However they are worded, all statements below give machine-learned estimates of the named method's results, not calculations or measurements. Some random noise has been added.

Evaluating the separation energy per unit area (after relaxation, impurity kept on the side that minimizes the energy) for the Pt (001)/PtCoO₂ (011̄2) interface with an amount of Cl equivalent to 1/4 ML (remark: this method has passed no lab check, and failed one on pairs that react) with surrogate r²SCAN+rVV10 gives 1.1 J m-2.
Next is Cu (111) in contact with B-terminated NbB₂ (0001) across an interface containing N at a dose of 1.3e15 cm^-2 (remark: not checked against measurements), where surrogate r2SCAN puts the separation energy per unit area (after relaxation, impurity kept on the side that minimizes the energy) at about 0.0 J m-2.
For Pt (111) in contact with SrF₂ (110) across an interface containing 12.8 atoms/nm² of F (remark: this method failed a lab check: a work of adhesion's change between two substrates), surrogate r²SCAN+rVV10 gives the relaxed separation energy per unit area as about 0.8 J m-2.
[surrogate r²SCAN+rVV10] The impurity-modified work of separation for Cr (110) deposited over O at a dose of 9.8e14 cm^-2 on rock salt-type TaN (110) (remark: this method has passed no lab check, and failed one on pairs that react) is 1.6 J m-2.
The short answer is that the surrogate r²SCAN+rVV10 work of separation for Sn (100) deposited over 1.2e15 atoms/cm² of Cl on MoN (0001) (remark: this method has passed no lab check, and failed one on pairs that react) is 1.41 J m-2.
Modelling the Ce (001)/Ta₂C (011̄1) interface after the addition of 0.80 ML of B (remark: not checked against measurements) with surrogate r2SCAN, one finds that the impurity-modified work of separation is 3.3 J m-2.
If surrogate r2SCAN is used for Tl (0001) on TiC (001) with N at 6.0 atoms per nm² where the two meet (remark: not checked against measurements), the resulting relaxed separation energy per unit area is 0.9 J m-2.
Note on the Al₃Sc (111)/WSi₂ (001) interface with Cl at a dose of 4.9e14 cm^-2 (remark: not checked against measurements): relaxed separation energy per unit area with surrogate r2SCAN is about 0.4 J m-2.
When a layer of Zn (0001) on a substrate of LaScO₃ (100) with H at 10.9 atoms per nm² sandwiched between them (remark: not checked against measurements) is treated with surrogate r2SCAN, the relaxed work of separation (cost per unit area of detaching the film, with the impurity on the more favourable face) is 0.5 J m-2.
With exchange and correlation described by surrogate r2SCAN, the relaxed separation energy per unit area for the interface between W (110) and V₂C (111) containing 5.6e14 S atoms per square centimetre (remark: not checked against measurements) is about 1.76 J m-2.
The separation energy per unit area (after relaxation, impurity kept on the side that minimizes the energy) for the Ru (0001)/baddeleyite-type HfO₂ (001) boundary decorated with N impurities at 6.3e14 cm⁻² (remark: not checked against measurements), according to surrogate r2SCAN, is 0.83 J m-2.
Note that the surrogate r²SCAN+rVV10 work of separation (relaxed separated slabs minus the joined interface, per unit area, with the impurity on its preferred side) for the Ir (111)-on-CeO₂ (111) interface carrying Cl at an areal density of 13.5 nm^-2 (remark: this method failed a lab check: a work of adhesion's change between two substrates) is 0.4 J m-2.
If surrogate r2SCAN is used for Pd (111) on Mo₂C (101) with a sheet density of 4.7e14 Cr atoms per cm² where the two meet (remark: not checked against measurements), the resulting separation energy per unit area (after relaxation, impurity kept on the side that minimizes the energy) is about 3.75 J m-2.
Surrogate r²SCAN+rVV10 puts the work of separation (relaxed separated slabs minus the joined interface, per unit area, with the impurity on its preferred side) for a layer of Mo (110) on a substrate of Pd-terminated PdCoO₂ (0001) with 10.2 O atoms per square nanometre sandwiched between them (remark: this method has passed no lab check, and failed one on pairs that react) at about 2.2 J m-2.
For reference, the surrogate r²SCAN+rVV10 relaxed work of separation (cost per unit area of detaching the film, with the impurity on the more favourable face) for an overlayer of TiN (001) on tungsten carbide-type TaN (101̄0) with an amount of O equivalent to 0.40 ML at the buried interface (remark: this method has passed no lab check, and failed one on pairs that react) is about 0.5 J m-2.
